Estimates, from a fitted model

# ML-estimated microhardness [GPa]
Nb2Ni2B9 24
V0.96Mn0.04 2.6
Tl0.025Si0.084Sn0.7128Ge0.1782 2.6
Al1 Au1 Fe1 Ni1 Zn1 4.2
Al1 Hf1 Ni1 9
Fe1 Se22 0.72
Ta0.1V0.9C 32
Sc2AlSb3 3.7
ErMnGa4 3.9
CaCuN 5.2
Ag4 Cl1 N1 O4 0.68
Ca3Cu0.96Mn0.04Ta2O9 (P-3m1, #164) 9
MgSiN2Y0.004Yb0.016O0.03 (Pna2_1, #33) 17
Hf2 Mg1 Na4 Se6 2.1
Ce1 Co3 W3 9
S8 Tm1 Yb6 3.3
Fe5Ge 4.9
B3 Pd7 6.8
Al2.99Bi0.01V (I4/mmm, #139) 2.6
SiRu2 9
B4 Cr1 Lu1 27
tricopper silicide 7.7
Cd1 Pd5 Sc2 Si1 4.9
Hg3 I2 O2 (I2_13, #199) 0.9